crystal; space group; case; functional; remark; transition level above valence band (+1/0) [eV]
MgSi3Ni2O9; P-31m; As_{Si}; ML-DD-RSH-CAM; further charges may be stable; 4.95
Be2SrN2; I4/mcm; vanadium incorporated on the strontium sublattice; ML-r²SCAN with HSE06 band edges; further charges may be stable; 1.83
MgZnSe2; P3m1; Zn on Se's site; ML-DD-RSH-CAM; further charges may be stable; 2.48
In3Y3Ca2Te8; P2_1; H_{i}; ML-r²SCAN with HSE06 band edges; further charges may be stable; 0.03
ScCuSrSe3; P2_1/m; vanadium incorporated on the scandium sublattice; ML-DFT-HSE06; further charges may be stable; 0.01
SnMgP2; I-42d; In_{Sn}; ML-r²SCAN+rVV10 with HSE06 band edges; further charges may be stable; 0.11
HfH7C6IO5; P-1; O vacancy; ML-DFT-HSE06; further charges may be stable; 1.44
Ta2Sc2La2Ca9O20; P3c1; W_{Ta}; ML-DFT-HSE06; further charges may be stable; 3.71
Mo2BeMgN4; I-4; V_{Mo}; ML-DFT-HSE06; further charges may be stable; 0.53
CdCu2SiTe2S2; Fmm2; In_{Cd}; ML-r²SCAN with HSE06 band edges; further charges may be stable; 0.73
CaSc2(SeO3)4; P-1; Ca on Sc's site; ML-DFT-HSE06; further charges may be stable; 0.40
LiZn2O2F; Cmc21; F vacancy; ML-DD-RSH-CAM; further charges may be stable; 4.77